Calculated results with some random noise added

Formula, Space group, Case, Functional, Remark, Result
corundum alumina, -, "potassium interstitial migration, charge state +1", approximate HSE06, -, migration energy for two-dimensional diffusion in the (0 0 1) plane 2.95 eV
wurtzite GaN, P63mc, C on Ga's site next to a vacancy of N, approximate HSE06, C_Ga–v_N can rearrange into a lower defect, association energy for C_Ga⁺ + Va_N⁻ ⇌ (C_Ga–Va_N)⁰ (positive if bound) 1.29 eV
diamond cubic silicon, Fd-3m, complex formed by a substitutional tin dopant and a substitutional sulfur dopant, approximate HSE06, -, association energy for neutral pair from neutral constituents (positive if bound) -0.02 eV
monoclinic ordered Hf0.5Zr0.5O2, Pc, "complex formed by tantalum on the hafnium site and nitrogen on the oxygen site, ordered arrangement of the alloy atoms", approximate HSE06, -, (-/2-) thermodynamic transition level above the valence band edge 5.42 eV
polar orthorhombic hafnium oxide, -, "nickel interstitial migration, charge state +2, unpaired electrons: 2", approximate r²SCAN, -, migration barrier Em in the [0 0 1] direction 2.33 eV
zincblende gallium arsenide, -, complex formed by silicon on the arsenic site and magnesium on the gallium site, approximate HSE06, -, "association energy for n-type limit, EF = Ec (positive if bound) -0.8 eV"
α-quartz silica, P3_221, complex formed by interstitial sodium and gallium on the silicon site, approximate HSE06, -, association energy for neutral pair from neutral constituents (positive if bound) 6.9 eV
4H-silicon carbide, -, "gallium interstitial migration, charge state +1", approximate r²SCAN, -, migration energy for two-dimensional diffusion in the (0 0 1) plane 1.85 eV
fcc rhodium, -, vacancy-assisted diffusion of substitutional niobium on rhodium sites, approximate r²SCAN, -, energy barrier for three-dimensional migration 1.13 eV
bixbyite indium oxide, -, complex formed by nitrogen on the oxygen site and molybdenum on the indium site, approximate HSE06, the host may rearrange around Mo_In–N_O(+7); Mo_In–N_O(+7) may not be converged; the host may rearrange around Mo_In–N_O(+4), (7+/4+) thermodynamic transition level above the valence band edge -0.28 eV
ordered crystalline IGZO, -, "phosphorus interstitial migration, charge state +5", approximate r²SCAN, "In r2SCAN a form with the displaced host atom further from the guest, or the host further rearranged, lies up to 0.3 eV below the lowest compact form", migration barrier Em in the [0 1 0] direction 2.82 eV
β-gallium oxide, -, complex formed by fluorine on the oxygen site and carbon on the oxygen site, approximate HSE06, C_O–F_O(+6) may not be converged; C_O–F_O(+5) may not be converged, (6+/5+) thermodynamic transition level above the valence band edge 0.21 eV
wurtzite aluminum nitride, -, complex formed by yttrium on the aluminum site and scandium on the aluminum site, approximate HSE06, -, (0/-) thermodynamic transition level above the valence band edge 5.75 eV
monoclinic zirconia, P2_1/c, complex formed by interstitial fluorine and calcium on the zirconium site, approximate HSE06, Ca_Zr–F_i can rearrange into a lower defect; F_i can rearrange into a lower defect, association energy for Ca_Zr²⁻ + F_i⁻ ⇌ (Ca_Zr–F_i)³⁻ (positive if bound) -0.16 eV
zircon (ZrSiO4), -, complex formed by yttrium on the zirconium site and yttrium on the zirconium site, approximate HSE06, -, association energy for Y_Zr⁻ + Y_Zr⁻ ⇌ (Y_Zr–Y_Zr)²⁻ (positive if bound) -0.27 eV
β-silicon nitride, -, complex formed by interstitial hydrogen and germanium on the silicon site, approximate HSE06, -, association energy for Ge_Si⁰ + H_i⁻ ⇌ (Ge_Si–H_i)⁻ (positive if bound) 1.11 eV